{"compound": "Rh(111)/Mn5Si3-type Ti5Si3(10−10) interface", "method": "ML-r2SCAN+rVV10", "remark": "this method failed a lab check", "work of separation (WoS) [J m-2]": 5.35}
{"compound": "Al(001) on Ti-ended Ti3SiC2(0001) (312 MAX structure)", "method": "ML-r2SCAN+rVV10", "remark": "this method failed a lab check", "work of separation (WoS) [J m-2]": 3.94}
{"compound": "Cr(110)/Zr-terminated orthorhombic perovskite-type CaZrO3(010) interface", "method": "ML-r2SCAN+rVV10", "remark": "this method failed a lab check", "work of separation (WoS) [J m-2]": 1.92}
{"compound": "CuZn(110) on N-ended Ti3AlN(001) (antiperovskite structure)", "method": "ML-r2SCAN+rVV10", "remark": "this method failed a lab check", "work of separation (WoS) [J m-2]": 2.44}
{"compound": "Rh(001)/Ti-terminated 211 MAX-type Ti2AlC(0001) interface", "method": "ML-r2SCAN+rVV10", "remark": "this method failed a lab check", "work of separation (WoS) [J m-2]": 6.44}
{"compound": "In(101) on N-ended Ta2N(0001) (ε-Fe2N structure)", "method": "ML-r2SCAN+rVV10", "remark": "this method failed a lab check", "work of separation (WoS) [J m-2]": 1.06}
{"compound": "Rh(111) on SnO2-ended BaSnO3(001) (cubic perovskite structure)", "method": "ML-r2SCAN+rVV10", "remark": "this method failed a lab check", "work of separation (WoS) [J m-2]": 2.01}
{"compound": "CoAl(110)/GeO2(101) (rutile type) interface", "method": "ML-r2SCAN+rVV10", "remark": "this method failed a lab check", "work of separation (WoS) [J m-2]": 2.26}
{"compound": "Rh(111)/MgB-terminated aluminium diboride-type MgB2(10−14) interface", "method": "ML-r2SCAN+rVV10", "remark": "this method failed a lab check", "work of separation (WoS) [J m-2]": 3.78}
{"compound": "Sr(111)/molybdenum disilicide-type WSi2(110) interface", "method": "ML-r2SCAN+rVV10", "remark": "this method failed a lab check", "work of separation (WoS) [J m-2]": 1.91}
{"compound": "Cr(110)/Si-terminated W5Si3-type W5Si3(110) interface", "method": "ML-r2SCAN+rVV10", "remark": "this method failed a lab check", "work of separation (WoS) [J m-2]": 3.98}
{"compound": "Cu(111)/fluorite-type SrF2(110) interface", "method": "ML-r2SCAN+rVV10", "remark": "this method failed a lab check", "work of separation (WoS) [J m-2]": 0.44}
{"compound": "TiAl(101) on MoB(112) (α-MoB structure)", "method": "ML-r2SCAN+rVV10", "remark": "this method failed a lab check", "work of separation (WoS) [J m-2]": 4.13}
{"compound": "Ag(001) on LiF(110) (rock salt structure)", "method": "ML-r2SCAN+rVV10", "remark": "this method failed a lab check", "work of separation (WoS) [J m-2]": 0.48}
{"compound": "Au(001) on Ti-ended Ti2AlC(0001) (211 MAX structure)", "method": "ML-r2SCAN+rVV10", "remark": "this method failed a lab check", "work of separation (WoS) [J m-2]": 4.57}
{"compound": "Ce(001)/ilmenite-type ZnTiO3(0001) interface", "method": "ML-r2SCAN+rVV10", "remark": "this method failed a lab check", "work of separation (WoS) [J m-2]": 2.23}
{"compound": "Rh(111)/ilmenite-type ZnTiO3(10−14) interface", "method": "ML-r2SCAN+rVV10", "remark": "this method failed a lab check", "work of separation (WoS) [J m-2]": 1.50}
{"compound": "Sc(0001) on O-ended PdCoO2(0001) (delafossite structure)", "method": "ML-r2SCAN+rVV10", "remark": "this method failed a lab check", "work of separation (WoS) [J m-2]": 5.91}
{"compound": "Cr(110) on LaScO3(010) (orthorhombic perovskite structure)", "method": "ML-r2SCAN+rVV10", "remark": "this method failed a lab check", "work of separation (WoS) [J m-2]": 1.91}
{"compound": "CuAu(101)/TiO2-terminated cubic perovskite-type SrTiO3(001) interface", "method": "ML-r2SCAN+rVV10", "remark": "this method failed a lab check", "work of separation (WoS) [J m-2]": 1.01}
{"compound": "Al(111)/molybdenum disilicide-type MoSi2(001) interface", "method": "ML-r2SCAN+rVV10", "remark": "this method failed a lab check", "work of separation (WoS) [J m-2]": 2.42}
{"compound": "Sb(0001)/anti-rutile-type Ti2N(101) interface", "method": "ML-r2SCAN+rVV10", "remark": "this method failed a lab check", "work of separation (WoS) [J m-2]": 1.94}
{"compound": "Na(110) on ZnO(10−10) (wurtzite structure)", "method": "ML-r2SCAN+rVV10", "remark": "this method failed a lab check", "work of separation (WoS) [J m-2]": 1.04}
{"compound": "V(110)/anti-CdI2-type Ta2C(0001) interface", "method": "ML-r2SCAN+rVV10", "remark": "this method failed a lab check", "work of separation (WoS) [J m-2]": 5.54}